Machine-learning estimates for known or invented materials.

According to ML-r²SCAN, Ni₅Cu₇Mg₃Sr₁₈ (I4/mmm) has a predicted band gap of 0.00 eV.

At the ML-r2SCAN+rVV10 level, amorphous Sc41B38Zr21 oxide (remark: a learned potential made the glass) shows a density of 3.69 g/cm³.

According to ML-r2SCAN+rVV10, the gold(111)/FeB-structured titanium monosilicide (210) interface (remark: this method failed a lab check) has a work of separation of 2.51 J/m².

According to ML-r²SCAN, Zn₄AuIr₃ (I4/mmm) has a resistivity at 300 K of 6.3 μΩ cm.

At the ML-r²SCAN level, a dilute As dopant in fcc magnesium shows a heat of solution from its element of -0.75 eV.

According to ML-r²SCAN, CdIr₂Dy₂ (P4/mbm) has a shear modulus of 38.1 GPa.

According to an ML model of a dielectric-dependent hybrid+SOC, a KₓNa₁₋ₓSbO₃ (x = 0.5)/LaAlₓIn₁₋ₓO₃ (x = 0.5) heterostructure, strained to SrTiO₃ (001) (remark: this method failed a lab check) has an electron barrier from the first layer into the second of 3.95 eV.

At the ML-r²SCAN level, RhVGe (P4mm) shows a predicted band gap of 0.00 eV.